Estimates, from a fitted model

The ML-estimated work function φ of As2O4Sn, for what it's worth, is 5.23 electron-volts.